Estimated by a model fitted to DFT

According to surrogate r2SCAN+rVV10, Pm-3m YbIn(110) on Cmcm TiSi2(010) has a work per unit area to separate the interface into two free surfaces of 2.39 J m-2.